Estimates, from a fitted model

Columns: ML-estimated band-gap energy [eV]; ML-estimated volume per atom [Å³/atom]; ML-estimated θ_D [K]; ML-estimated heat of formation [eV atom⁻¹]; ML-estimated thermal conductivity κ [W/(m K)]
SrBaSi2O6 [C2/c] | 6.63, 14.84, 415, -3.38, 1.8
Tl3Pd0.84Hg0.16Br5 | 1.57, 31.5, 107, -0.76, 0.37
Y2.25La0.75Al5O12 | 6.41, 11.04, 677, -3.66, 6.4
BaNa3MnN3 | 0.90, 16.68, 332, -0.49, 2.5
Zr2SN1.9C0.1 | 2.80, 14.35, 509, -1.91, 10
CrGeAgS4 | 1.40, 19.60, 271, -0.57, 0.74
LaTmS0.02O2.98 | 5.51, 14.93, 403, -3.88, 2.3
BiCu0.8Mn6.2O12 | 1.17, 10.65, 464, -1.83, 2.7
ZnGdCsO3 | 4.60, 17.38, 286, -2.59, 1.6
In4BaSe7 | 2.08, 28.7, 185, -0.95, 0.56
Pb0.99Sn0.01Te0.45Se0.35S0.2 | 0.32, 30.2, 171, -0.43, 1.0
Ge0.8Sn0.2O2 | 4.28, 9.99, 661, -1.96, 24
La1.7Y0.3WN4 | 1.95, 15.68, 338, -1.32, 3.4
In14Al4Sr6O33 | 3.55, 12.69, 427, -2.45, 2.7
Rb0.85K0.15Nb3Te2O12 | 3.49, 15.05, 329, -2.24, 1.4
Pr2(CO3)3 | 6.03, 12.13, 396, -2.52, 1.9
Ba0.05Ge0.95S | 1.67, 21.9, 263, -0.43, 1.2
Cs1.3Rb0.7Te | 3.29, 50.6, 102, -1.24, 0.72
BaRb2As2O7 | 4.91, 17.59, 272, -2.15, 1.4
ZnRu2MoSe7 | 0.88, 20.7, 238, -0.52, 3.4
caesium metaarsenite | 4.01, 22.4, 172, -1.69, 1.3
Zn0.96Cd0.04O | 3.09, 12.19, 415, -1.78, 19
Cs2PrPtBr9 | 1.91, 35.5, 113, -1.49, 0.38
Ba2BiClO3 | 3.27, 22.6, 204, -2.43, 1.2